Surrogate-model predictions

ML-predicted r²SCAN+rVV10 gives Cs₂HgO₂(001) (I4/mmm) on a SrTiO₃(100) (Pm-3m) substrate a work of separation (WoS) of 0.39 J/m².
ML-predicted r²SCAN+rVV10 predicts that Tl(0001) on BaSO4(100) (baryte structure) (remark: this method failed a lab check: a work of adhesion's change between two substrates) has an interfacial cleavage energy of 0.42 J/m².